Calculated results with some random noise added

crystal & case & method & remark & complex binding energy (Be_Si′′ + Sc_Si′ -> (Be_Si-Sc_Si)′′′, isolated defects minus complex) [eV] \\
\hline
4H-SiC & Sc_Si–Be_Si complex & approximate HSE06 & Be_Si–Sc_Si can rearrange into a lower defect & -0.82 \\